Estimated by a model fitted to DFT

Task: estimate the ML-predicted r2SCAN+rVV10 result for the MnO2(100) (P42/mnm)/Mg3Sb2(10-11) (P-3m1) interface.
Answer: work of separation 1.41 J m-2